Task: estimate the ML-r2SCAN meta-GGA result for the (112) surface plane of ordered Hf0.25Ti0.75Ag (P4/nmm).
Answer: specific surface energy 1.7 J/m²

Q: What does ML-r2SCAN meta-GGA give for LiSr4In3 (R-3m)?
A: The intrinsic resistivity at 300 K is 57 micro-ohm cm.

Q: What does ML-r2SCAN meta-GGA give for a neutral vacant germanium site in BaLaGe6 (C2/m) (at the Ge-rich extreme)?
A: The E_f is 0.2 eV.

Q: What does ML-r²SCAN with hybrid band edges give for amorphous Nb0.6Ti0.4O2.3 on SiGe (remark: a learned potential made the glass; this method failed a lab check)?
A: The conduction band offset (CBO, Nb0.6Ti0.4O2.3 minus SiGe) is 0.5 eV.